Task: estimate the ML-HSE result for a Mn dopant on a Hf site (MnHf) in rhombohedral Ca2Hf7O16 (space group R-3, No. 148) (remark: further charges may be stable).
Answer: trap level Et − Ev (-1/0) 2.11 eV

Task: estimate the ML-r2SCAN with HSE06 band edges result for Li on Zn's site in ZnMo2O7 (space group P21) (remark: further charges may be stable).
Answer: trap level Et − Ev (-1/0) 1.38 eV

Task: estimate the ML-r2SCAN with HSE06 band edges result for antisite Ge on the Zn sublattice (GeZn) in monoclinic Fe2GeN4Zn (space group Pc, No. 7) (remark: further charges may be stable).
Answer: trap level Et − Ev (-1/0) 2.66 eV

Q: What does ML-HSE give for Rb vacancy in RbGdP4O12 (space group P21/c) (remark: further charges may be stable)?
A: The trap level Et − Ev (-1/0) is 0.85 eV.

Task: estimate the ML-HSE result for interstitial Ca in Ca3CdS4 (space group P4/mmm) (remark: further charges may be stable).
Answer: trap level Et − Ev (-1/0) 2.75 eV

Q: What does ML-HSE give for a W dopant on a Hf site (WHf) in cubic Hf3N4 (trihafnium tetranitride) (space group I-43d, No. 220) (remark: further charges may be stable)?
A: The trap level Et − Ev (-1/0) is 1.89 eV.

Task: estimate the ML-r2SCAN with HSE06 band edges result for B on C's site in Be2C (space group Fm-3m) (remark: further charges may be stable).
Answer: trap level Et − Ev (-1/0) 0.10 eV

Q: What does ML-HSE give for antisite N on the Hf sublattice (NHf) in tetragonal BeHfN2 (space group I-42d, No. 122) (remark: further charges may be stable)?
A: The trap level Et − Ev (-1/0) is 2.18 eV.

Q: What does ML-HSE give for a F dopant on an O site (FO) in triclinic Sn(IO3)4 (stannic iodate) (space group P-1, No. 2) (remark: further charges may be stable)?
A: The trap level Et − Ev (-1/0) is 2.85 eV.

Q: What does ML-DD-RSH-CAM give for Se vacancy in Al2GeSe (space group I-42d) (remark: further charges may be stable)?
A: The trap level Et − Ev (-1/0) is 1.38 eV.

Q: What does ML-r2SCAN with HSE06 band edges give for a C dopant on a P site (CP) in hexagonal BO3PSr3 (space group P63/mmc, No. 194) (remark: further charges may be stable)?
A: The trap level Et − Ev (-1/0) is 1.80 eV.

Task: estimate the ML-r2SCAN with HSE06 band edges result for a native Mg interstitial (Mg(i)) in monoclinic Mg3O6W (space group P21/c, No. 14) (remark: further charges may be stable).
Answer: trap level Et − Ev (-1/0) 4.27 eV

Task: estimate the ML-r2SCAN+rVV10 with HSE06 band edges result for a F dopant on a Se site (FSe) in monoclinic GeSSe (space group P21/c, No. 14) (remark: further charges may be stable).
Answer: trap level Et − Ev (-1/0) 1.40 eV

Task: estimate the ML-HSE result for a Li dopant on a Zn site (LiZn) in rhombohedral AlPSeZn (space group R3m, No. 160) (remark: further charges may be stable).
Answer: trap level Et − Ev (-1/0) 0.41 eV

Q: What does ML-HSE give for a Mg dopant on a La site (MgLa) in orthorhombic La2LiRbSe4 (space group Cmcm, No. 63) (remark: further charges may be stable)?
A: The trap level Et − Ev (-1/0) is 0.56 eV.

Task: estimate the ML-r2SCAN with HSE06 band edges result for antisite N on the Ga sublattice (NGa) in orthorhombic Ca2GaN4Sb (space group Pmn21, No. 31) (remark: further charges may be stable).
Answer: trap level Et − Ev (-1/0) 1.98 eV

Task: estimate the ML-HSE result for an I vacancy (VI) in monoclinic Ba(IO3)2 (barium iodate) (space group Cc, No. 9) (remark: further charges may be stable).
Answer: trap level Et − Ev (-1/0) 2.43 eV

Task: estimate the ML-DD-RSH-CAM result for Cd on Se's site in Sr3Ca2Cd15Se20 (space group Fmmm) (remark: further charges may be stable).
Answer: trap level Et − Ev (-1/0) 2.23 eV

Task: estimate the ML-r2SCAN with HSE06 band edges result for a N dopant on a Se site (NSe) in rhombohedral SeO3 (selenium(VI) oxide) (space group R-3c, No. 167) (remark: further charges may be stable).
Answer: trap level Et − Ev (-1/0) 1.81 eV

Q: What does ML-DD-RSH-CAM give for a N dopant on a S site (NS) in orthorhombic Ag2HgS4Si (space group Pmn21, No. 31) (remark: further charges may be stable)?
A: The trap level Et − Ev (-1/0) is 0.90 eV.

Task: estimate the ML-DD-RSH-CAM result for a Sb dopant on a Te site (SbTe) in orthorhombic CdSeTe4Zn4 (space group Imm2, No. 44) (remark: further charges may be stable).
Answer: trap level Et − Ev (-1/0) 0.56 eV

Task: estimate the ML-r2SCAN with HSE06 band edges result for a Ni dopant on a W site (NiW) in triclinic Cu2O4W (space group P-1, No. 2) (remark: further charges may be stable).
Answer: trap level Et − Ev (-1/0) 0.64 eV

Task: estimate the ML-HSE result for a native P interstitial (P(i)) in tetragonal AlGa2P3 (space group I-4m2, No. 119) (remark: further charges may be stable).
Answer: trap level Et − Ev (-1/0) 1.31 eV

Q: What does ML-r2SCAN with HSE06 band edges give for a S dopant on a P site (SP) in tetragonal GeK2Mg5P8Si2 (space group I-4, No. 82) (remark: further charges may be stable)?
A: The trap level Et − Ev (-1/0) is 1.72 eV.

Task: estimate the ML-HSE result for an In dopant on a Sn site (InSn) in tetragonal Ca2O16Sn7 (space group P-4b2, No. 117) (remark: further charges may be stable).
Answer: trap level Et − Ev (-1/0) 0.97 eV

Q: What does ML-r2SCAN with HSE06 band edges give for a N dopant on a S site (NS) in orthorhombic Li3BS3 (lithium orthothioborate) (space group Pnma, No. 62) (remark: further charges may be stable)?
A: The trap level Et − Ev (-1/0) is 1.70 eV.

Q: What does ML-HSE give for an Al dopant on a Nb site (AlNb) in tetragonal FeNbO4 (iron orthoniobate) (space group I41md, No. 109) (remark: further charges may be stable)?
A: The trap level Et − Ev (-1/0) is 0.41 eV.

Q: What does ML-HSE give for S on Cl's site in HgCl2 (space group Ibam) (remark: further charges may be stable)?
A: The trap level Et − Ev (-1/0) is 1.82 eV.

Task: estimate the ML-r2SCAN+rVV10 with HSE06 band edges result for a H vacancy (VH) in monoclinic B10Cl2H18O8Zn (space group P21/c, No. 14) (remark: further charges may be stable).
Answer: trap level Et − Ev (-1/0) 4.33 eV

Task: estimate the ML-HSE result for a Ge dopant on an As site (GeAs) in tetragonal As5Co5Ta4 (space group I-4, No. 82) (remark: further charges may be stable).
Answer: trap level Et − Ev (-1/0) 1.00 eV

Task: estimate the ML-DD-RSH-CAM result for an O vacancy (VO) in rhombohedral CaO6Sc2Si (space group R-3, No. 148) (remark: further charges may be stable).
Answer: trap level Et − Ev (-1/0) 7.07 eV

Q: What does ML-HSE give for a N dopant on an O site (NO) in monoclinic Al4O8Si (space group C2/m, No. 12) (remark: further charges may be stable)?
A: The trap level Et − Ev (-1/0) is 2.14 eV.